Machine-learning estimates, not calculations

According to ML-HSE06, a chlorine atom at an interstitial site paired with a chlorine interstitial in hexagonal La2O3 (P-3m1) has a pair binding energy (Cl_i(0) + Cl_i(+1) → Cl_i–Cl_i(+1)) of 0.75 eV.

At the surrogate HSE06 level, the Cr-on-C substitution adjacent to an interstitial Mn atom in 4H-SiC (P63mc) (remark: shallow levels aren't counted) shows a +1/0 thermodynamic level (from VBM) of 2.1 eV.

At the estimated HSE06 level, the Li_Sn-Sc_Sn complex in romarchite (SnO) (remark: shallow levels aren't counted) shows a depth of the 0/-2 level below the CBM of 0.06 eV.

According to ML-estimated HSE06, Sb replacing a Ge atom next to a Li_i interstitial in diamond-cubic Ge (Fd-3m) (remark: shallow levels aren't counted) has a E_C − ε(+2/0) of 0.11 eV.

According to ML-HSE06, the nearest-neighbour pair of Si at a site normally held by Al and Si occupying one Al site in alpha-Al2O3 (R-3c) (remark: shallow levels aren't counted) has a 0/-2 ionization level above the VBM of 6.9 eV.

At the ML-estimated HSE06 level, the Al_C-I_C complex in C (Fd-3m) (remark: shallow levels aren't counted) shows a thermodynamic -1/-2 level above the valence band of 5.06 eV.

According to estimated HSE06, the Cl_As-Y_Ga complex in zinc-blende GaAs (F-43m) (remark: shallow levels aren't counted) has a +1/0 level relative to the VBM of 0.92 eV.

At the ML-HSE06 level, Mo substituting for Si adjacent to P substituting for O in Si2N2O (Cmc21) (remark: shallow levels aren't counted) shows a ε(-1/-2) above the valence band maximum of 5.76 eV.

At the surrogate HSE06 level, the Ba_Hf-N_i pair in monoclinic HfO2 (P21/c) shows a binding energy of the neutral pair of 3.23 eV.

At the ML-predicted HSE06 level, the first-neighbour pair formed by the Zr vacancy and a vacancy left by a missing Zr atom in monoclinic ZrO2 shows a pair binding energy (v_Zr(-4) + v_Zr(-2) → v_Zr–v_Zr(-6)) of -0.1 eV.

According to estimated HSE06, La on Zn's site next to Zr on Zn's site in wurtzite ZnO has an energy lowering upon pairing, La_Zn(+1) + Zr_Zn(+2) → La_Zn–Zr_Zn(+3) of -0.77 eV.

According to surrogate r2SCAN, interstitial Re atoms, q = +1 in Sc2O3 (Ia-3) (bixbyite) has a migration barrier of 2.18 eV.